ML-r²SCAN gives Ag2Sc2TiSe6 (R32) (evaluated at temperature T = 300 K) a phonon thermal diffusivity of 0.44 mm²/s.

ML-r²SCAN gives Se3Fe20Nb6 (P4mm) an Im ε_inter at ħω = 3 eV of 18.1.

ML-r²SCAN predicts that ZrInS (P4/nmm) has an Im(ε) at 633 nm of 13.0.

ML-r²SCAN predicts that SrNi5Al4 (P4/mmm) has an Im ε_inter at ħω = 5 eV of 6.56.

ML-r²SCAN gives Y4NS3 (P4/mmm) an incompressibility K of 105 GPa.

ML-r²SCAN gives Ti3CoPt2 (P4/mmm) an Im ε_inter at ħω = 1.5 eV of 24.2.

ML-r²SCAN gives Pd15Au4In (P4/mmm) an Im ε_inter at ħω = 1.25 eV of 27.5.

ML-r²SCAN gives YW2Pt2C (P4/mmm) a resistivity × MFP, worst axis of 17.2 ×10⁻¹⁶ Ω m².

ML-r2SCAN+rVV10 gives SnIn2S4 (Pnma) an estimated band gap with SOC of 1.03 eV.

ML-HSE06 gives a (01-13) slab of RbScMo2O8 (P-3m1) (from the bulk band edges) an EA of 3.70 eV.

ML-r²SCAN gives Mg2GaTaN4 (Pmn21) a phonon free energy Fph(50 K) of 76.8 meV per atom.

ML-r²SCAN predicts that AlYAuSn (Pmmm) has an Im(ε) at 633 nm of 25.7.

ML-r²SCAN predicts that La3MnGaS7 (P63) has a mean-field ordering temperature of 384 K.

ML-r²SCAN gives Ni5PtSb (P4/mmm) a universal anisotropy of 1.14.

ML-HSE06 predicts that Fe_Mg in LiMg2AlSe4 (I-42m) (remark: further charges may be stable) has an Ec − ε(0/-1) of 0.38 eV.

ML-r2SCAN+rVV10 predicts that Pm-3m Rb3AuO(100) on I-42d SiO2(001) has a closest atomic contact across the interface of 1.67 angstrom.

ML-r2SCAN+rVV10 predicts that CdGeTe2 (R3m) has a cohesive energy with SOC of 2.56 eV/atom.

ML-r2SCAN shifted to the HSE06 gap predicts that Sn2In2O7 (P1) has an ideal PCE at 0.5 μm absorber thickness (direct transitions only) of 3.2 %.

ML-r2SCAN shifted to the HSE06 gap gives GdZr2Ti5NbO18 (Pna21) an Abbe's number of 24.8.

ML-r2SCAN+rVV10 gives C16H10CdN4O4S2 (P-1) a stiffness coefficient c11 of 30 GPa.

ML-r2SCAN with HSE06 band edges predicts that Rh_Li in lithium calcium germanate (I-42m) (under the most favorable growth conditions for the defect) (remark: further charges may be stable) has a ΔEf(q = +2) with the Fermi energy at the VBM of -3.42 eV.

ML-r²SCAN gives AlZn2Cu2 (C2/m) an elastic modulus (E) of 114 GPa.

ML-r2SCAN shifted to the HSE06 gap predicts that HfZrRh2Ge2 (I-4m2) has an ideal PCE at 0.5 μm absorber thickness (direct transitions only) of 17.1 %.

ML-r²SCAN gives LiCo6P4 (P-6m2) a T_vis of a 10 nm film of 22.9 %.

ML-r²SCAN predicts that C9H10F6O5 (P21) has a maximum shear piezoelectric response d_shear of 11.4 pC/N.

ML-HSE06 + spin-orbit coupling predicts that In0.375Ga0.625As0.875Sb0.125/GaAs0.1875P0.1875Sb0.625 (substrate: In0.625Al0.375As(001)) has an estimated Eg(second layer) of 0.76 eV.

ML-r2SCAN+rVV10 predicts that MnTi5S10 (P-3m1) has a spin polarization at the Fermi level of -62 %.

ML-r²SCAN predicts that Al10Sn3Se20 (Cmmm) has a T_Debye of 223 K.

ML-r2SCAN + spin-orbit coupling predicts that Na2K2HgCl6 (C2/m) has a band gap Eg including spin-orbit coupling (r2SCAN) of 3.12 eV.

ML-r²SCAN gives Sc4Sn2C (I4/mmm) an average volume per atom of 21.4 Å3/atom.

ML-r²SCAN gives Y6Al3Ga2Sn2 (P4/mmm) an Im ε_inter at ħω = 0.5 eV of 50.

ML-r²SCAN gives VBiSe4 (C2/m) a Curie–Weiss temperature of 217 K.